Machine-learning estimates for real and hypothetical materials

When Y₂Au₃O (#69) is calculated with ML-r²SCAN, the imaginary part of the dielectric function at 633 nm is 11.

When TlMnO3 (I4/m) is calculated with ML-r²SCAN, the net magnetization is 0.46 T.